Within ML-r²SCAN+rVV10, the (110) facet of monoclinic Al₂BaBeCr₂Se₈ (space group C2/c) (from the bulk band edges) is found to have a VBM depth below vacuum of 5.54 eV.
The (101) facet of tetragonal AgAuF₄ (silver tetrafluoroaurate) (space group I4/mcm) (from the bulk band edges) was studied in ML-HSE, where its VBM depth below vacuum equals 8.18 eV.
Within ML-r²SCAN, the (100) facet of monoclinic GaLuO₃ (space group C2/c) (from the bulk band edges) is found to have a VBM depth below vacuum of 7.43 eV.
The (11-1) surface of Sr2Si3O8 (space group P21/c) (from the bulk band edges) was studied in ML-r²SCAN, where its VBM depth below vacuum equals 5.91 eV.
Within ML-r²SCAN, the (100) facet of cubic MgMn₂O₉Sr₆ (space group F4̄3m) (from the bulk band edges) is found to have a VBM depth below vacuum of 2.85 eV.
The (101) surface of LiNi2CrS4 (space group P-42m) (from the bulk band edges) was studied in ML-r²SCAN, where its VBM depth below vacuum equals 5.19 eV.
Within ML-r²SCAN, the (113̄) facet of monoclinic Ag₂BeF₁₀LiRb (space group P2/m) (from the bulk band edges) is found to have a VBM depth below vacuum of 9.05 eV.
Within ML-r²SCAN+rVV10, the (010) facet of orthorhombic Fe₂Se₃Sr (space group Pmc2₁) (from the bulk band edges) is found to have a VBM depth below vacuum of 5.18 eV.
The (110) facet of orthorhombic As₂GaO₁₂Sr₄Y (space group Cmc2₁) (from the bulk band edges) was studied in ML-r²SCAN+U, where its VBM depth below vacuum equals 5.32 eV.
Within ML-HSE, the (001) facet of tetragonal Ag₂FeGeSe₄ (space group I4̄2m) (from the bulk band edges) is found to have a VBM depth below vacuum of 5.37 eV.
The (0001) facet of trigonal Tl₂GeF₆ (thallium hexafluorogermanate) (space group P3̄m1) (from the bulk band edges) was studied in ML-r²SCAN, where its VBM depth below vacuum equals 7.47 eV.
The (010) facet of orthorhombic FeMnO₄ (space group Cmcm) (from the bulk band edges) was studied in ML-r²SCAN+U, where its VBM depth below vacuum equals 7.96 eV.
Within ML-r²SCAN+U, the (100) facet of tetragonal GaO₆V₂ (space group P4₂nm) (from the bulk band edges) is found to have a VBM depth below vacuum of 7.03 eV.
Within ML-r²SCAN, the (111) facet of orthorhombic Cs₂F₄OTe (space group Cmcm) (from the bulk band edges) is found to have a VBM depth below vacuum of 6.08 eV.
Within ML-r²SCAN, the (110) facet of tetragonal GeHfO₆Sr₂ (space group P4/mmm) (from the bulk band edges) is found to have a VBM depth below vacuum of 6.59 eV.
The (101) facet of tetragonal AlNaS₄Zn₂ (space group I4̄2m) (from the bulk band edges) was studied in ML-r²SCAN, where its VBM depth below vacuum equals 5.87 eV.